ML estimates for possibly hypothetical materials (not simulated directly)

B2O3–Sc2O3–WO3 glass (25.8 mol% B2O3, 25.8 mol% Sc2O3, 48.5 mol% WO3) | ML-r²SCAN with HSE06's shift (remark: a learned potential made the glass; this method failed a lab check) | predicted optical band gap (Tauc): 4.47 eV